Estimates for ideal, clean interfaces

Compound, Functional, Remark, Work of separation [J/m²]
L12 ThRh3 (110) on a zircon-type CaCrO4 (101) substrate, ML-predicted r2SCAN+rVV10, this method failed a lab check: work of separation, 2.12
wurtz-stannite Cu2MgSiSe4 (010) on a tetragonal BaO2 (110) substrate, ML-predicted r2SCAN+rVV10, -, 0.36
orthorhombic Al4CO4 (010) on a zircon-type TaBO4 (110) substrate, ML-predicted r2SCAN+rVV10, -, 2.12
tetragonal HfSiS (001) on a tetragonal Sr4As2O (001) substrate, ML-predicted r2SCAN+rVV10, this method failed a lab check: work of separation, 0.5
tetragonal FeNi (001) on a cubic Ca (111) substrate, ML-predicted r2SCAN+rVV10, -, 2.29
cubic SrTl (100) on an orthorhombic CaZrO3 (010) substrate, ML-predicted r2SCAN+rVV10, this method failed a lab check: work of separation, 1.59
cubic ScAl3 (100) on a tetragonal ZnGa2Te4 (100) substrate, ML-predicted r2SCAN+rVV10, this method failed a lab check: work of separation, 0.97
tetragonal W2B (101) on a hexagonal Ti (10-11) substrate, ML-predicted r2SCAN+rVV10, -, 5.68
Fd-3m C(100) on C2/c SrAl4O7(001), ML-predicted r2SCAN+rVV10, -, 2.46
cubic LuPd (100) on a hexagonal Sr (10-11) substrate, ML-predicted r2SCAN+rVV10, -, 1.94
cubic YbHg (111) on a tetragonal Y2BiO2 (103) substrate, ML-predicted r2SCAN+rVV10, -, 1.36
cubic GaAs (110) on a rhombohedral B (11-20) substrate, ML-predicted r2SCAN+rVV10, -, 1.51
HfGeO4 (001)/Zn (0001) interface, ML-predicted r2SCAN+rVV10, this method failed a lab check: a work of adhesion's change between two substrates, 0.38
MoC (10−11)/Os (0001) interface, ML-predicted r2SCAN+rVV10, "this method has passed no lab check, and failed one on pairs that react", 4.8
hexagonal Mg (0001) on a cubic CoAl (110) substrate, ML-predicted r2SCAN+rVV10, -, 2.33
CaF2-type NiSi2 (111) on a hexagonal Ti (0001) substrate, ML-predicted r2SCAN+rVV10, -, 3.91
cubic HfW2 (111) on a tetragonal NbTe4 (111) substrate, ML-predicted r2SCAN+rVV10, -, 3.5
monoclinic Ni3Sn4 (100) on a hexagonal WC (10-10) substrate, ML-predicted r2SCAN+rVV10, -, 3.28
tetragonal Zr3Te (110) on a cubic ScPd3 (100) substrate, ML-predicted r2SCAN+rVV10, -, 4.34
Si-terminated La2SiO5 (010)/Ca (111) interface, ML-predicted r2SCAN+rVV10, this method failed a lab check: a work of adhesion's change between two substrates, 1.01
Ag(111) on HfSiO4(101) (zircon structure), ML-predicted r2SCAN+rVV10, this method failed a lab check: a work of adhesion's change between two substrates, 0.94
trigonal TiSe2 (0001) on a cubic YIr2 (111) substrate, ML-predicted r2SCAN+rVV10, -, 2.12
cubic PdCu3 (100) on a cubic ScNiSb (100) substrate, ML-predicted r2SCAN+rVV10, this method failed a lab check: work of separation, 2.79
C2/m NbAs2(001) on Cmc21 Si2N2O(110), ML-predicted r2SCAN+rVV10, this method failed a lab check: work of separation, 2.36